P4/mmm BaNb4O6(001) on F-43m AlSb(110)
functional: ML-r2SCAN+rVV10 with HSE06 band edges
remark: this method failed a lab check
electron barrier: 0.96 eV